Estimates, from a fitted model

# ML-estimated formation enthalpy [eV/atom]; ML-estimated highest optical mode frequency [cm⁻¹]; ML-estimated thermal conductivity [W/mK]; ML-estimated Debye temperature [K]
Tl0.6Cu5.4Sb4S9 -0.33 346 0.87 250
RbAgGeB3HO8 -2.06 2052 1.19 360
Re2NiAsP5 -0.41 493 10.1 470
Rb3CeF6 -3.49 386 1.12 220
monoclinic Mn(HBrO4)2 (P21/c, no. 14) -0.54 1732 1.58 280
rhombohedral Sb3Se4 (R-3m, no. 166) -0.23 199 2.96 190
K9Al3SnH22 -0.28 1611 1.84 330
SrAl -0.24 279 6.9 270
TeFeO4 -1.39 820 5.00 430
Na3BAs2F16 -2.63 948 1.28 230
Ti2Pt -0.71 319 15.9 340
Sn3Te4 -0.25 138 6.7 150
Nb0.7Ta0.3F1.5 -2.40 563 3.13 300
ZrBiTeCl5 -1.40 329 0.83 160
CrHgBr5 -0.81 289 0.57 130
VCr2Si -0.37 437 21.1 630
KYO2 -3.09 468 6.6 460
SmCr4C8O10F27 -2.29 1585 1.69 290
NaTi2CuF11 -3.18 765 1.55 340
NdIO -2.98 451 2.86 200
cubic Mo0.92Cr0.08C0.98 (Fm-3m, no. 225) -0.19 689 35.2 730
Yb5Pb4 -0.63 143 11.8 150
TmOF -4.23 540 5.4 400
Eu2Bi2MoI2O8 -2.16 770 1.62 220